Estimates for ideal, clean interfaces

| crystal | theory | remark | work of separation W_sep [J/m²] |
|---|---|---|---|
| CoAl(110) on CaMoO4(001) (scheelite structure) | estimated r2SCAN+rVV10 | this method failed a lab check: a work of adhesion's change between two substrates | 1.06 |
| ThP (100)/Ti3AlC2 (0001) interface | estimated r2SCAN+rVV10 | - | 2.7 |